crystal	space group	functional	result
Cs3KPb2F9	No. 164	ML-r2SCAN	Drude plasma frequency 0.81 eV
(100)-oriented ZrNi6Cu surface	No. 123	ML-r2SCAN	work function Φ 4.50 eV